ML-r2SCAN+rVV10 with HSE06 band edges gives WS₂(0001) on a RbInSe₂(11-20) [R-3m] substrate a band offset VBM(film) − VBM(substrate) of -0.02 eV.
ML-r2SCAN+rVV10 with HSE06 band edges gives Pr₂O₂Se(0001) on a CuAlSe₂(110) substrate (remark: 4f levels left out) a band offset VBM(film) − VBM(substrate) of -0.51 eV.
ML-r2SCAN+rVV10 with HSE06 band edges predicts that Pna21 BeSiN2(010) on Pmc21 ScAlN2(010) [wurtzite (10-10)] has a band offset VBM(film) − VBM(substrate) of -0.41 eV.
ML-r2SCAN+rVV10 with HSE06 band edges gives monoclinic HfO₂(11-1) on an AcOBr(001) substrate a band offset VBM(film) − VBM(substrate) of -0.27 eV.
ML-r2SCAN+rVV10 with HSE06 band edges gives KF(100) on a ScBO₃(10-11) substrate a band offset VBM(film) − VBM(substrate) of -1.79 eV.
ML-r2SCAN+rVV10 with HSE06 band edges predicts that P63/mmc MoSe2(0001) on P4/nmm LaOF(001) has a band offset VBM(film) − VBM(substrate) of 1.45 eV.
ML-r2SCAN+rVV10 with HSE06 band edges predicts that CuBS₂(103) on a rhombohedral MoS₂(0001) substrate has a band offset VBM(film) − VBM(substrate) of -0.10 eV.
ML-r2SCAN+rVV10 with HSE06 band edges predicts that Ia-3 Mg3P2(110) on Fm-3m Mg2Sn(110) has a band offset VBM(film) − VBM(substrate) of -1.94 eV.
ML-r2SCAN+rVV10 with HSE06 band edges gives KAlF₄(001) on a cubic CdSe(110) substrate a band offset VBM(film) − VBM(substrate) of -2.31 eV.
ML-r2SCAN+rVV10 with HSE06 band edges gives Ba₂ZnN₂(001) on a La₄Ti₃O₁₂(10-14) substrate a band offset VBM(film) − VBM(substrate) of 2.61 eV.
ML-r2SCAN+rVV10 with HSE06 band edges gives Nb₂O₅(100) on a Dy₂O₃(110) substrate (remark: 4f levels left out) a band offset VBM(film) − VBM(substrate) of -0.30 eV.
ML-r2SCAN+rVV10 with HSE06 band edges predicts that SrN₆(001) on a BeO(10-10) substrate has a band offset VBM(film) − VBM(substrate) of 0.94 eV.
ML-r2SCAN+rVV10 with HSE06 band edges gives F-43m ZnSe(110) on Pn-3m Cu2O(110) a band offset VBM(film) − VBM(substrate) of -0.62 eV.
ML-r2SCAN+rVV10 with HSE06 band edges gives Te(10-10) on a PbSe(100) substrate a band offset VBM(film) − VBM(substrate) of -0.11 eV.
ML-r2SCAN+rVV10 with HSE06 band edges gives Gd₂Sn₂O₇(110) on a NaHoS₂(10-14) substrate (remark: 4f levels left out) a band offset VBM(film) − VBM(substrate) of -1.77 eV.
ML-r2SCAN+rVV10 with HSE06 band edges predicts that La₂Zr₂O₇(110) on a ZrO₂(110) [P4₂/mnm] substrate, fit 2 has a band offset VBM(film) − VBM(substrate) of 0.17 eV.